Neural-network predictions for materials that may not exist (not calculations)

ML-r²SCAN gives YNbIr2Bi2 (Pmn21) (at 300 K) a lattice thermal conductivity including grain-boundary scattering (100 nm grains) of 3.68 W/m-K.
ML-r2SCAN+rVV10 gives CrBr3 (C2/m, No. 12) (at 300 K) a lattice thermal conductivity including grain-boundary scattering (100 nm grains) of 3.05 W/m-K.
ML-r²SCAN gives MgZrSe3 (R3c, No. 161) (at 300 K) a lattice thermal conductivity including grain-boundary scattering (100 nm grains) of 2.19 W/m-K.
ML-r2SCAN+rVV10 predicts that ZrSeO (P63mc) (at 300 K) has a lattice thermal conductivity including grain-boundary scattering (100 nm grains) of 6.3 W/m-K.
ML-r²SCAN predicts that Rb2SeOF4 (Cmcm, No. 63) (at 300 K) has a lattice thermal conductivity including grain-boundary scattering (100 nm grains) of 0.71 W/m-K.
ML-r²SCAN gives Rb2Ti2AlTl6Se9 (C2/m, No. 12) (at 300 K) a lattice thermal conductivity including grain-boundary scattering (100 nm grains) of 0.330 W/m-K.
ML-r²SCAN gives RaV2Co4O9 (Fmmm) (at 300 K) a lattice thermal conductivity including grain-boundary scattering (100 nm grains) of 2.87 W/m-K.
ML-r²SCAN predicts that Ba3SnH6I2 (P-3m1, No. 164) (at 300 K) has a lattice thermal conductivity including grain-boundary scattering (100 nm grains) of 1.23 W/m-K.
ML-r2SCAN+rVV10 predicts that MgZnBeS3 (Cm, No. 8) (at 300 K) has a lattice thermal conductivity including grain-boundary scattering (100 nm grains) of 7.1 W/m-K.
ML-r²SCAN gives YMgInS4 (Imma) (at 300 K) a lattice thermal conductivity including grain-boundary scattering (100 nm grains) of 3.17 W/m-K.
ML-r2SCAN+U gives Sr3CoCuOsO11 (P6_4, No. 172) (at 300 K) a lattice thermal conductivity including grain-boundary scattering (100 nm grains) of 1.53 W/m-K.
ML-r2SCAN+U predicts that Al3V6GaFe2O24 (P2) (at 300 K) has a lattice thermal conductivity including grain-boundary scattering (100 nm grains) of 2.76 W/m-K.
ML-r2SCAN+U+rVV10 gives RbMoRuBr4Cl3 (C2/m) (at 300 K) a lattice thermal conductivity including grain-boundary scattering (100 nm grains) of 0.59 W/m-K.
ML-r2SCAN+rVV10 gives N (P6_3/mmc, No. 194) (at 300 K) a lattice thermal conductivity including grain-boundary scattering (100 nm grains) of 3.70 W/m-K.
ML-r²SCAN predicts that Rb4Be3O5 (C2/c) (at 300 K) has a lattice thermal conductivity including grain-boundary scattering (100 nm grains) of 1.14 W/m-K.
ML-r2SCAN+U predicts that KCoF3 (Pm-3m) (at 300 K) has a lattice thermal conductivity including grain-boundary scattering (100 nm grains) of 3.18 W/m-K.